Properties predicted by machine learning for materials that may not exist (not simulated directly)

Within ML-r2SCAN+rVV10, amorphous Si28Se4Te41S27 (remark: a learned potential made the glass) is found to have a modulus of elasticity in tension of 13.9 GPa.
Within ML-r2SCAN meta-GGA, amorphous Ni67Co27Si6 (remark: a learned potential made the glass; the modulus is about 15% above a fully relaxed glass's) is found to have a modulus of elasticity in tension of 136 GPa.
Ni33W21Co17H29 glass (at.%, 2.820 g/cc) was studied in ML-r2SCAN+rVV10 (remark: a learned potential made the glass), where its modulus of elasticity in tension equals 275 GPa.
Within ML-r2SCAN+rVV10, Si0.52B0.48O0.844N0.611 glass (remark: a learned potential made the glass) is found to have a modulus of elasticity in tension of 95 GPa.
B54C27N19 glass (at.%, 2.970 g/cc) was studied in ML-r2SCAN+rVV10 (remark: a learned potential made the glass), where its modulus of elasticity in tension equals 519 GPa.
glassy Mo87Cu9Si4 (at.%) was studied in ML-r2SCAN meta-GGA (remark: a learned potential made the glass; the modulus is about 15% above a fully relaxed glass's), where its modulus of elasticity in tension equals 169 GPa.
Within ML-r2SCAN meta-GGA, glassy Ga78B22 (at.%) (remark: a learned potential made the glass; the modulus is about 15% above a fully relaxed glass's) is found to have a modulus of elasticity in tension of 81 GPa.
Within ML-r2SCAN+rVV10, amorphous Hf48Al31S21 oxide (remark: a learned potential made the glass) is found to have a modulus of elasticity in tension of 112 GPa.
(SiO2)0.84(ZrO2)0.16 glass was studied in ML-r2SCAN+rVV10 (remark: a learned potential made the glass), where its modulus of elasticity in tension equals 66 GPa.
Within ML-r2SCAN+rVV10, Fe22Te10Se68 glass (at.%) (remark: a learned potential made the glass) is found to have a modulus of elasticity in tension of 20.2 GPa.
Within ML-r2SCAN+rVV10, amorphous C52Co48 at 2.618 g/cm³ (remark: a learned potential made the glass) is found to have a modulus of elasticity in tension of 286 GPa.
Ge0.88Y0.12O1.293N0.431 glass was studied in ML-r2SCAN+rVV10 (remark: a learned potential made the glass), where its modulus of elasticity in tension equals 84 GPa.
Within ML-r2SCAN meta-GGA, glassy Fe68W12B20 (at.%) (remark: a learned potential made the glass; the modulus is about 15% above a fully relaxed glass's) is found to have a modulus of elasticity in tension of 184 GPa.
Within ML-r2SCAN meta-GGA, amorphous Fe57Al22Ga13Ta8 (remark: a learned potential made the glass; the modulus is about 15% above a fully relaxed glass's) is found to have a modulus of elasticity in tension of 133 GPa.
Within ML-r2SCAN+rVV10, amorphous Zr83Li17 oxide (remark: a learned potential made the glass) is found to have a modulus of elasticity in tension of 132 GPa.
Si79B6C8N7 glass (at.%, 2.811 g/cc) was studied in ML-r2SCAN+rVV10 (remark: a learned potential made the glass), where its modulus of elasticity in tension equals 166 GPa.